Machine-learning estimates, not calculations

compound  functional  remark  W<sub>sep</sub> [J m-2]
HfIr<sub>3</sub>(100) on a LaRh(010) substrate  ML-predicted r2SCAN+rVV10  -  4.11
ScAl<sub>3</sub>(110) on a Ta<sub>2</sub>GaC(0001) substrate  ML-predicted r2SCAN+rVV10  -  3.65
Nb<sub>3</sub>Ge(111) on a TiRe(100) substrate  ML-predicted r2SCAN+rVV10  -  5.45
HoTl(110) on a HfSi(001) substrate  ML-predicted r2SCAN+rVV10  -  2.26
CuInSe<sub>2</sub>(110) on a ZrMo<sub>2</sub>O<sub>8</sub>(001) substrate  ML-predicted r2SCAN+rVV10  -  0.47
Ti<sub>6</sub>Ge<sub>5</sub>(010) on an Er(0001) substrate  ML-predicted r2SCAN+rVV10  -  2.98
V(110) on a Ni<sub>3</sub>P(100) substrate  ML-predicted r2SCAN+rVV10  -  5.07
P4/mmm TiAlN2(110) [rock salt (100)] on I4/mmm VNi3(101)  ML-predicted r2SCAN+rVV10  -  2.89
SrAg<sub>5</sub>(0001) on a KI(110) substrate  ML-predicted r2SCAN+rVV10  this method failed a lab check: work of separation  0.41
Y<sub>6</sub>WO<sub>12</sub>(11-20) on a KBr(100) substrate  ML-predicted r2SCAN+rVV10  -  0.69
YZn(110) on a TaB<sub>2</sub>(10-11) substrate  ML-predicted r2SCAN+rVV10  -  2.94
MgO(100) on a SnSb<sub>2</sub>Te<sub>4</sub>(0001) substrate  ML-predicted r2SCAN+rVV10  -  0.32
Li<sub>3</sub>Sb(110) on a Si(100) substrate  ML-predicted r2SCAN+rVV10  -  1.4
TiSi-terminated Mn5Si3-structured Ti<sub>5</sub>Si<sub>3</sub>(0001)/La(001) interface  ML-predicted r2SCAN+rVV10  this method has passed no lab check, and failed one on pairs that react  2.57
TaIr<sub>3</sub>(100) on a PdSe<sub>2</sub>(001) substrate  ML-predicted r2SCAN+rVV10  this method failed a lab check: work of separation  2.58
SrPd<sub>2</sub>(100) on a ZnAl<sub>2</sub>O<sub>4</sub>(110) substrate  ML-predicted r2SCAN+rVV10  this method failed a lab check: work of separation  1.48